Machine-learning estimates, not calculations

At the ML-predicted r2SCAN+rVV10 level, P6422 TaSi2(0001) on Pnnm FeP2(101) (remark: this method failed a lab check: work of separation) shows a work of separation per unit area of 3.4 J/m^2.